| formula | space group | case | method | valence band maximum below the vacuum level [eV] |
|---|---|---|---|---|
| K4GdNp3O12 | #12 | (100)-oriented surface, from the bulk band edges | ML-r²SCAN+U | 3.29 |
| ZrCu2SnF12 | R-3m | (10-17) surface, from the bulk band edges | ML-HSE06 | 10.27 |
| RhSF | #129 | (001)-oriented surface, from the bulk band edges | ML-HSE06 | 7.07 |
| Lu2WO6 | #147 | (2-1-11)-oriented surface, from the bulk band edges | ML-HSE06 | 8.02 |